ML-r²SCAN+rVV10 with HSE06 band edges gives 1L-ZrS3 contacted by Au(100) (remark: this method failed a lab check) a Φ_Bn of 0.17 eV.

ML-r²SCAN+rVV10 with HSE06 band edges gives 1L-SnS contacted by NiSi2(110) (remark: this method failed a lab check) a Φ_Bn of 1.14 eV.

ML-r²SCAN+rVV10 with HSE06 band edges predicts that 1L-GeS contacted by NbC(100) (remark: this method failed a lab check) has a Φ_Bn of 0.56 eV.

ML-r²SCAN+rVV10 with HSE06 band edges gives 1L-ZrS3 contacted by Al(111) (remark: this method failed a lab check) a Φ_Bn of 0.08 eV.

ML-r²SCAN+rVV10 with HSE06 band edges predicts that monolayer MoSi2N4 on RhTe2 (remark: this method failed a lab check) has a Φ_Bn of 1.43 eV.

ML-r²SCAN+rVV10 with HSE06 band edges predicts that monolayer GaS on As(0001) (remark: this method failed a lab check) has a Φ_Bn of 0.76 eV.

ML-r²SCAN+rVV10 with HSE06 band edges gives 1L-TiS3 contacted by ZrTe2 (remark: this method failed a lab check) a Φ_Bn of 0.42 eV.

ML-r²SCAN+rVV10 with HSE06 band edges predicts that 1L-WSi2N4 contacted by NbC(100) (remark: this method failed a lab check) has a Φ_Bn of 0.48 eV.